Crystal  Space group  System  Functional  Remark  Result
Pt2SnSb  Pmmn  (001) surface  ML-r²SCAN  -  specific surface energy 0.81 J/m2
InAl3Sb4  P-43m  temperature: 300  ML-r2SCAN+rVV10  -  isotope-pure κph at T = 300 K, averaged over directions (BTE, r2SCAN) 22.2 W/(m K)
cubic Ti2BiSrO6  Fm-3m, no. 225  (111) slab  an ML model of the study of adsorption in HSE06+D4 (starting from r2SCAN+rVV10's structures)  -  HSE06-D4 adsorption energy of CO -0.93 eV
SrMg3ZrN4  I41/a  -  ML-r²SCAN  -  effective mass of holes 2.91 m₀
orthorhombic SnNi2O4  Imma, no. 74  Sn-on-Ni antisite defect (Sn_Ni)  ML-DD-RSH-CAM  further charges may be stable  (+/0) defect level above the top of the valence band 3.76 eV
monoclinic Sb3O4F7  P2_1/m, no. 11  -  ML-r2SCAN+rVV10  -  estimated electronic band gap 2.41 eV
MgTa5C6  C2/m  -  ML-r²SCAN  -  estimated electronic band gap 0.00 eV
monoclinic InNbThGe3  C2, no. 5  (10-1) slab  ML-r²SCAN  -  electron work function 3.96 eV
a-Ge7Si11Se82  -  -  ML-r²SCAN  a learned potential made the glass  static k value 7.10
amorphous 62La2O3·38Nb2O5  -  -  ML-r2SCAN+rVV10  a learned potential made the glass  E_form -3.46 eV atom⁻¹
P-4m2 InGaSb2(100) [zincblende (110)] on Cmc21 Si2N2O(110)  -  -  ML-r2SCAN+rVV10 with HSE06 band edges  -  valence band offset (film relative to the substrate) 2.37 eV
a-Ga9As29Sb10Se52  -  -  an ML model of a learned potential  -  density (d) 4.65 g cm⁻³
tetragonal InAlZrMgHf3Se12  I-4, no. 82  -  ML-r2SCAN+rVV10  -  effective mass of holes 1.11 m₀
tetragonal Mn2AgSc2  P4/mbm, no. 127  -  ML-r²SCAN  -  plasma frequency ωp 2.80 eV
monoclinic PtNiLa3  C2/m, no. 12  -  ML-r²SCAN  -  ρ(300 K) 128 micro-ohm cm
Ta3Al2C(100)/Sc2Se3(001)  -  -  ML-r2SCAN+rVV10 with HSE06 band edges  this method failed a lab check  Schottky barrier height for electrons 0.22 eV